Mg2HgO4 [I41/a] by ML-hybrid DFT (HSE06) => high-frequency dielectric constant ε∞ 4.74
C6H7CdCl2NO [P-1] by ML-r2SCAN+rVV10 => predicted band gap 3.45 eV
interface of InAs with Hg0.4375Cd0.125Mg0.4375Se, (110) orientation, at the in-plane lattice constant of InP by ML-HSE06 with spin–orbit coupling (remark: this method failed a lab check) => valence band offset ΔEv (positive if lower in Hg0.4375Cd0.125Mg0.4375Se) 0.91 eV
ScCu2Ga/GaSb(100) metal-semiconductor junction by ML-DFT (r2SCAN) => interface energy E_int 0.30 J/m²
Hf2VNi4Bi2Sb2 [I-42m] by ML-DFT (r2SCAN) => effective mass of holes 1.19 m₀
TiCS4 [Pmn2_1], at T = 300 K by ML-r2SCAN+rVV10 => lattice thermal conductivity without isotope scattering 4.5 W/mK
amorphous 68.4HfO2·26.3BaO·5.3Ta2O5 by ML-r2SCAN+rVV10 (remark: a learned potential made the glass) => Young's modulus 95 GPa
amorphous Al0.66Ge0.34O0.924N0.497 by ML-DFT (r2SCAN) (remark: a learned potential made the glass) => formation energy -2.12 eV/atom
amorphous As23S77 by ML-r2SCAN+D3 (remark: a learned potential made the glass) => formation energy 0.01 eV/atom
Mg2ScAlO5 [Pmmn], at 300 K by ML-DFT (r2SCAN) => lattice thermal conductivity without isotope scattering 13.6 W/mK
amorphous 41.8Al2O3·31.2WO3·27GeO2 by ML-r2SCAN with HSE06's shift (remark: a learned potential made the glass; this method failed a lab check) => predicted Tauc band gap 4.45 eV
Pd5B2 on Si(111) by ML-r2SCAN with HSE06 band edges (remark: this method failed a lab check) => n-SBH 0.62 eV
Ni(001) on KMgF3(110) (cubic perovskite structure) by ML-r2SCAN+rVV10 (remark: this method failed a lab check) => work of separation 0.73 J/m²
intermetallic InGa6Al [Amm2] by ML-DFT (r2SCAN) => elastic shear modulus 11.6 GPa
LaSn3/GaN(000-1) metal-semiconductor junction by ML-DFT (r2SCAN) => interface energy E_int 0.92 J/m²
BaLa2ZnO5 (barium lanthanum zinc oxide) [I4/mcm], (112) slab, from the bulk band edges by ML-hybrid DFT (HSE06) => ionization energy 5.43 eV